Crystal	Functional	Interface energy [J m⁻²]
AlN(000-1)–MoIr interface	ML-r²SCAN	2.72